Rough figures, taken from calculations and perturbed at random.

According to approximate PBE0, the trap level Et − Ev (1-/2-) for C on O's site next to Sn on Si's site in α-quartz SiO2 (P3221) (remark: C_O–Sn_Si(-2) has rearranged away from the named sites) equals 5.78 eV.
Q: What is the approximate PBE0 trap level Et − Ev (6+/4+) for a nearest-neighbor C_O–Ti_Hf pair in polar orthorhombic HfO2 (Pca2_1) (remark: the host may rearrange around C_O–Ti_Hf(+6); C_O–Ti_Hf(+6) may not be converged; the host may rearrange around C_O–Ti_Hf(+4))? A: 3.0 eV.
Using approximate HSE06, we find that the trap level Et − Ev (1+/0) for F on O's site next to Y on Zr's site in monoclinic ZrO2 (P21/c) is 0.3 eV.
As for a nearest-neighbor W_In–H_i pair in InGaZnO4 (P2/m, chemically ordered alloy) (remark: W_In–H_i(+4) may not be converged), the trap level Et − Ev (4+/3+) with approximate HSE06 comes out at 1.51 eV.
Going by approximate HSE06, the trap level Et − Ev (2+/1+) for La on Al's site next to interstitial H in alpha-Al2O3 (R-3c) should be 0.04 eV.
Approximate r2SCAN trap level Et − Ev (1+/1-) for a nearest-neighbor In_Ga–O_As pair in GaAs: about 1.04 eV.
Evaluating the trap level Et − Ev (2-/3-) for a nearest-neighbor Mg_Si–Mg_Si pair in α-quartz SiO2 (P3_221) (remark: Mg_Si–Mg_Si(-3) may not be converged; Mg_Si–Mg_Si can rearrange into a lower defect) with approximate r2SCAN gives 4.0 eV.
